Estimates from a network trained on simulations for possibly hypothetical materials:

At the ML-r²SCAN level, Eu3ZnS4Cl (space group P-3m1) shows an estimated band gap E_g of 0.00 eV.

According to ML-r2SCAN+rVV10, SnS(100) on a TaN(10-10) (P-6m2) substrate (remark: this method failed a lab check) has a work of interfacial separation of 0.55 J/m^2.

According to an ML model of the study of a defect (r2SCAN, against HSE06's band edges), silver at the gold position (AgAu) in cubic ordered Au2Se0.0625S0.9375 (space group P-43m) (remark: further charges may be stable) has a formation energy of the defect with the Fermi level at mid-gap, under growth conditions that favour it of 0.01 eV.

At the ML model of a dielectric-dependent hybrid+SOC level, the interface of β-Al0.75In0.25GaO3 with β-(Al0.75In0.25)2O3 on β-Al0.75Ga1.25O3(010) (remark: this method failed a lab check) shows a conduction band offset E_c(β-Al1.5In0.5O3) − E_c(β-Al0.75In0.25GaO3) of 0.27 eV.

At the ML-HSE06+SOC level, the interface of InGaAs (In fraction 0.9375) with InP on InP(110) (remark: this method failed a lab check) shows a valence band offset E_v(In0.9375Ga0.0625As) − E_v(InP) of 0.62 eV.

According to ML-r2SCAN+U, hexagonal RhCoFeAlO6 (space group P6_3/mmc) has a rigidity modulus of 92 GPa.

According to ML-r2SCAN+rVV10, the (0001) rhombohedral La3AsPO surface (space group R-3m) has an E_surf of 0.96 J/m^2.

According to ML-r2SCAN, quasi-harmonic to first order, monoclinic NaSb3O8 (space group P2_1/c) has a r2SCAN-calculated average linear thermal expansivity at T = 300 K of 6.2 10⁻⁶/K.

According to ML-r2SCAN+rVV10 with HSE06 band edges, the Li(111)/cubic GeTe(110) interface (remark: this method failed a lab check) has a Schottky barrier Φ_n of 0.17 eV.

According to ML-RPBE, the (10-1) triclinic Cu21As19 surface (space group P1) has a RPBE-calculated adsorption energy E_ads for COOH of -0.18 eV.

At the ML-r2SCAN+rVV10 with HSE06 band edges level, Fm-3m ThO2(110) on Pnma SrCaSn(100) shows a valence band offset E_v(ThO2) − E_v(SrCaSn) of -4.58 eV.

According to ML-r²SCAN, ZrO2 with a Ni3W metal gate (remark: a learned potential made the glass; this method failed a lab check) has an EWF of 4.30 eV.

At the ML model of a learned potential level, non-crystalline silicon titanium oxide (Ti/(Si+Ti) = 0.11) shows a mass per unit volume of 2.23 g/cm³.

At the ML-r2SCAN and r2SCAN+rVV10 level, monoclinic NpRh2K2S6 (space group C2/m) shows a static k value of 11.1.

At the ML-r2SCAN+rVV10 level, rhombohedral Y5Si3Ag2Te13 (space group R3m) shows a rigidity modulus of 11.9 GPa.

At the ML-r²SCAN level, orthorhombic UAgNaSe3 (space group Cmcm) shows an electronic dielectric permittivity ε_el (r2SCAN meta-GGA) of 7.22.

According to ML-r2SCAN+rVV10 with HSE06 band edges, 1L-SnSe supported on ZrSiS (remark: this method failed a lab check) has a Schottky barrier Φ_n of 1.33 eV.

At the ML-r²SCAN level, a neutral Rh vacancy in Nb2CoRh (space group P4/mmm) (Rh-rich) shows a formation energy of 2.92 eV.

At the ML-r²SCAN level, the (100) surface of CoZr31N32 (space group Pm-3m) shows a work function φ of 2.27 eV.

At the ML-r2SCAN+U level, BaCeMnVO6 (space group Pc) shows a ΔH_f of -2.98 eV/atom.

At the ML-DD-r2SCANH with spin-orbit coupling level, K2SrTiO4 (space group Pmm2) shows an estimated band gap E_g of 7.08 eV.

At the ML-r2SCAN+rVV10 level, non-crystalline Al0.61Li0.26Ti0.13Ox (remark: a learned potential made the glass) shows a density (d) of 2.98 g/cm³.

According to ML-r2SCAN+rVV10, monoclinic Mg21Ge3Sb14Te3As29 (space group Pm) has an estimated band gap E_g of 0.00 eV.

According to ML-r²SCAN, tetragonal Zn3NiSc4 (space group P4/mmm) has a rigidity modulus of 47.6 GPa.